Estimated by a model fitted to DFT

{"formula": "Ru (0001)/KCl (001) stack", "xc": "surrogate r2SCAN+rVV10", "remark": "this method failed a lab check: a work of adhesion's change between two substrates", "work of separation [J/m²]": 0.49}
{"formula": "hexagonal PtSb (10-11) on an orthorhombic LaAsTe (101) substrate", "xc": "surrogate r2SCAN+rVV10", "remark": "this method failed a lab check: work of separation", "work of separation [J/m²]": 1.38}
{"formula": "Fd-3m ZrW2(100) on Pbam Y4C5(010)", "xc": "surrogate r2SCAN+rVV10", "work of separation [J/m²]": 3.68}
{"formula": "C2/m TaTe2(20-1) on R-3c NdAlO3(0001)", "xc": "surrogate r2SCAN+rVV10", "remark": "this method failed a lab check: work of separation", "work of separation [J/m²]": 0.44}
{"formula": "α-Tl (10-10) on an orthorhombic Ba2ZnBi2 (110) substrate", "xc": "surrogate r2SCAN+rVV10", "remark": "this method failed a lab check: work of separation", "work of separation [J/m²]": 0.65}
{"formula": "delafossite PtCoO2 (01-12) on a hexagonal Be (10-10) substrate", "xc": "surrogate r2SCAN+rVV10", "work of separation [J/m²]": 2.89}
{"formula": "cubic ScPd3 (100) on an orthorhombic ZrPtGe (001) substrate", "xc": "surrogate r2SCAN+rVV10", "work of separation [J/m²]": 3.37}
{"formula": "P6/mmm TiB2(0001) on R-3m CuRhO2(11-20)", "xc": "surrogate r2SCAN+rVV10", "remark": "this method failed a lab check: work of separation", "work of separation [J/m²]": 5.93}
{"formula": "L12 NbRh3 (110) on a cubic LaRu2 (110) substrate", "xc": "surrogate r2SCAN+rVV10", "work of separation [J/m²]": 4.72}
{"formula": "orthorhombic Mo2C (111) on a cubic V3Sb (100) substrate", "xc": "surrogate r2SCAN+rVV10", "work of separation [J/m²]": 4.61}
{"formula": "ε-Ni3N (0001) on a chalcopyrite CaGeN2 (001) substrate", "xc": "surrogate r2SCAN+rVV10", "remark": "this method failed a lab check: work of separation", "work of separation [J/m²]": 2.71}
{"formula": "MgCu2-type HfMo2 (110) on a tetragonal Pt3Ge (112) substrate", "xc": "surrogate r2SCAN+rVV10", "work of separation [J/m²]": 5.49}